Estimated by a model fitted to DFT

YB₂(101̄1) [P6/mmm] covered by Ti₆Ge₅(010) [Ibam] was studied in ML-predicted r2SCAN+rVV10, where its ideal work of separation (W_sep) equals 2.54 J/m².
SrTl(110) [Pm3̄m] covered by Hf₅Al₃N(101̄0) [P6₃/mcm] was studied in ML-predicted r2SCAN+rVV10, where its ideal work of separation (W_sep) equals 1.96 J/m².
Within ML-predicted r2SCAN+rVV10, PtSb(101̄0) [P6₃/mmc] covered by LaPt₂(100) [Fd3̄m] is found to have an ideal work of separation (W_sep) of 2.48 J/m².
Within ML-predicted r2SCAN+rVV10, P42/n Zr3Si(100) on I4/mmm BaO2(001) (remark: this method failed a lab check: work of separation) is found to have an ideal work of separation (W_sep) of 6.79 J/m².
Within ML-predicted r2SCAN+rVV10, BaPd(111) [Cmcm] covered by Be(101̄1) [P6₃/mmc] is found to have an ideal work of separation (W_sep) of 2.07 J/m².
KSmS₂(101̄4) [R3̄m] covered by Zr(0001) [P6₃/mmc] was studied in ML-predicted r2SCAN+rVV10 (remark: this method failed a lab check: work of separation), where its ideal work of separation (W_sep) equals 1.52 J/m².
TiAl₃(101) [I4/mmm] covered by Co₂AlSi₂(0001) [P3̄m1] was studied in ML-predicted r2SCAN+rVV10, where its ideal work of separation (W_sep) equals 3.07 J/m².
RuGe(100) [P2₁3] covered by Ta(100) [Im3̄m] was studied in ML-predicted r2SCAN+rVV10 (remark: this method failed a lab check: work of separation), where its ideal work of separation (W_sep) equals 4.75 J/m².
YbPd(110) [Pm3̄m] covered by ZrTe₅(010) [Cmcm] was studied in ML-predicted r2SCAN+rVV10, where its ideal work of separation (W_sep) equals 1.32 J/m².
Within ML-predicted r2SCAN+rVV10, YZn(100) [Pm3̄m] covered by LiPd(101̄0) [P6̄m2] is found to have an ideal work of separation (W_sep) of 3.57 J/m².
Al₄CO₄(110) [Cmc2₁] covered by Nb₂AlC(0001) [P6₃/mmc] was studied in ML-predicted r2SCAN+rVV10 (remark: this method failed a lab check: work of separation), where its ideal work of separation (W_sep) equals 1.84 J/m².
Within ML-predicted r2SCAN+rVV10, Zr₃Al₃C₅(0001) [P6₃/mmc] covered by Nb(111) [Im3̄m] is found to have an ideal work of separation (W_sep) of 3 J/m².
Within ML-predicted r2SCAN+rVV10, RbAgO(110) [I4/mmm] covered by LiRhO₂(0001) [R3̄m] is found to have an ideal work of separation (W_sep) of 1.09 J/m².
Ga₂Se₃(010) [Cc] covered by CoSi(110) [P2₁3] was studied in ML-predicted r2SCAN+rVV10 (remark: this method failed a lab check: work of separation), where its ideal work of separation (W_sep) equals 0.95 J/m².
Within ML-predicted r2SCAN+rVV10, P4/mmm TiAl(001) on I-42d AgAlSe2(110) (remark: this method failed a lab check: work of separation) is found to have an ideal work of separation (W_sep) of 2.75 J/m².
P6/mmm TiB2(0001) on I-42m Cu2CdGeSe4(103) was studied in ML-predicted r2SCAN+rVV10 (remark: this method failed a lab check: work of separation), where its ideal work of separation (W_sep) equals 3.58 J/m².
Within ML-predicted r2SCAN+rVV10, CaCrO₄(101) [I4₁/amd] covered by BaSe(100) [Fm3̄m] is found to have an ideal work of separation (W_sep) of 0.6 J/m².
P-3m1 La2O2Se(01-11) on R-3m NaLuS2(10-14) was studied in ML-predicted r2SCAN+rVV10, where its ideal work of separation (W_sep) equals 1 J/m².
Within ML-predicted r2SCAN+rVV10, Nb₄N₅(001) [I4/m] covered by Sc₃InN(100) [Pm3̄m] is found to have an ideal work of separation (W_sep) of 4.09 J/m².
Within ML-predicted r2SCAN+rVV10, Pnma YCuS2(100) on P21/c ZrO2(111) is found to have an ideal work of separation (W_sep) of 1.05 J/m².
Pnma NdGaO3(110) on P42/mnm ZnF2(101) was studied in ML-predicted r2SCAN+rVV10, where its ideal work of separation (W_sep) equals 1.54 J/m².
MgB₉N(011̄5) [R3̄m] covered by TiH₂(101) [I4/mmm] was studied in ML-predicted r2SCAN+rVV10 (remark: this method failed a lab check: work of separation), where its ideal work of separation (W_sep) equals 2.49 J/m².
Within ML-predicted r2SCAN+rVV10, Pt(100) [Fm3̄m] covered by ThRh₃(111) [Pm3̄m] is found to have an ideal work of separation (W_sep) of 4.23 J/m².
MoP₂(111) [Cmc2₁] covered by VN(100) [Fm3̄m] was studied in ML-predicted r2SCAN+rVV10, where its ideal work of separation (W_sep) equals 1.73 J/m².
Within ML-predicted r2SCAN+rVV10, R-3 La4Ti3O12(0001) on R-3 ZnPdF6(01-12) is found to have an ideal work of separation (W_sep) of 0.94 J/m².
Pm-3m ScPd3(111) on Fd-3m LaPt2(111) was studied in ML-predicted r2SCAN+rVV10, where its ideal work of separation (W_sep) equals 3.34 J/m².
ScAuSn(110) [F4̄3m] covered by ZnAl₂O₄(110) [Fd3̄m] was studied in ML-predicted r2SCAN+rVV10, where its ideal work of separation (W_sep) equals 1.54 J/m².
Within ML-predicted r2SCAN+rVV10, HfB₂(101̄1) [P6/mmm] covered by Ru(101̄1) [P6₃/mmc] is found to have an ideal work of separation (W_sep) of 5.04 J/m².
SnSe₂(0001) [P3̄m1] covered by Bi(0001) [R3̄m] was studied in ML-predicted r2SCAN+rVV10 (remark: this method failed a lab check: work of separation), where its ideal work of separation (W_sep) equals 0.35 J/m².
ScNiSb(110) [F4̄3m] covered by RbCl(100) [Fm3̄m] was studied in ML-predicted r2SCAN+rVV10, where its ideal work of separation (W_sep) equals 0.49 J/m².
MnTiO₃(011̄2) [R3̄] covered by NbB₂(112̄0) [P6/mmm] was studied in ML-predicted r2SCAN+rVV10 (remark: this method failed a lab check: work of separation), where its ideal work of separation (W_sep) equals 1.88 J/m².
Within ML-predicted r2SCAN+rVV10, P63/mmc Er(10-10) on I4/m Nb21S8(110) is found to have an ideal work of separation (W_sep) of 3.13 J/m².